A fitted model's guesses for real and hypothetical materials

ML-r²SCAN run on ZrTi4S5 (I4/m) finished: energy of formation = -1.57 eV/atom
an ML model of the study of adsorption in HSE06+D4 (starting from r²SCAN's structures) run on rhombohedral In1 Ni3 S2 Sn1 (R-3m), (0001) slab finished: adsorption energy of CO by HSE06+D4 = -0.69 eV
ML-r²SCAN+rVV10 run on orthorhombic Au5 Ca3 S7 Sc3 Se4 (Cmcm) finished: hole mass = 0.90 m_e
ML-r²SCAN run on HgPdSeO6 (P-31c), (10-12) surface finished: ionization energy = 7.07 eV
ML-r²SCAN+rVV10 with HSE06 band edges run on cubic Ar(100)/rhombohedral Al2O3(0001) junction finished: valence offset (film less substrate) = -4.02 eV
ML-r²SCAN+rVV10 with HSE06 band edges run on cubic ZrOS(110)/cubic AlP(110) junction finished: valence offset (film less substrate) = -1.20 eV
an ML model of a dielectric-dependent hybrid + spin-orbit coupling run on interface of PbZrO3 with LaScO3, coherently strained to (001)-oriented BaSnO3 (remark: this method failed a lab check) finished: electron barrier from the first layer into the second = 1.82 eV
ML-HSE run on triclinic Ba1 O13 P3 Sb3 (P1) finished: predicted band gap = 4.62 eV
ML-r²SCAN+rVV10 with HSE06 band edges run on TiN(001) on top of SrO-ended SrTiO3(001) (cubic perovskite structure) finished: electron barrier = 0.08 eV
ML-r²SCAN run on Zr3Ti3NbNi2 (Pm-3m), Nb and Ti on each other's sites, charge: 0 finished: energy to exchange two nearby atoms = 0.03 eV
ML-r²SCAN+rVV10 with HSE06 band edges run on Ca6Sb2AsP (I-4), As vacancy, in the growth that favours it most (remark: further charges may be stable) finished: formation energy with Fermi level in mid gap = 1.08 eV
ML-r²SCAN run on orthorhombic Ac2 Br3 N1 (Ibam) finished: mean lattice thermal conductivity with one isotope of each element at 300 K by the Boltzmann equation in r2SCAN = 1.03 W/(m K)
ML-r²SCAN+rVV10 run on P4/nmm NdSF(001) on Fd-3m Ge(110), fit 2 (remark: this method failed a lab check) finished: work of separation = 0.79 J/m²
ML-r²SCAN+rVV10 run on Pd(001) on top of Nb-ended NbB2(0001) (aluminium diboride structure) (remark: this method failed a lab check) finished: work of separation = 5.57 J/m²
ML-HSE run on orthorhombic Al2 O6 Se1 (Ccce), (011) slab, from the bulk band edges finished: ionization energy = 9.20 eV
ML-r²SCAN+rVV10 run on monoclinic In2 S8 Zn5 (C2) finished: predicted band gap = 2.06 eV
ML-r²SCAN+U and HSE06 run on monoclinic Li1 O12 Sb3 W2 (C2) finished: static permittivity = 25.9
ML-r²SCAN+rVV10 run on hexagonal Ag14 F16 H30 Sn1 Zr7 (P63) finished: energy of formation = -1.14 eV/atom
ML-r²SCAN run on triclinic In1 La1 N4 Sc2 (P1) finished: predicted band gap = 1.67 eV
an ML model of a learned potential run on amorphous Si93Mg7 oxynitride with 32% N finished: density = 2.57 g/cm³
ML-r²SCAN run on orthorhombic O4 Sm4 Te3 (Amm2) finished: electronic permittivity = 9.6
ML-HSE06 + spin-orbit coupling run on interface of ZnTe0.3125S0.6875 with Ge0.6875Si0.3125, coherently strained to (001)-oriented GaAs (remark: this method failed a lab check) finished: electron barrier from the first layer into the second = -0.15 eV
ML-r²SCAN+rVV10 with HSE06 band edges run on tetragonal NbAs(001) contact on orthorhombic Ag5SbS4(010) (remark: this method failed a lab check) finished: electron barrier = 0.79 eV
ML-r²SCAN+rVV10 run on non-crystalline Hf–La–Zr–O–N (23.9 at.% Hf, 12.9 at.% La, 2.3 at.% Zr, 39 at.% O and 21.9 at.% N) (remark: a learned potential made the glass) finished: density = 8.21 g/cm³